orthorhombic Ge₂LiN₃ (#36); ML-r²SCAN; longitudinal d_max: 3 pC/N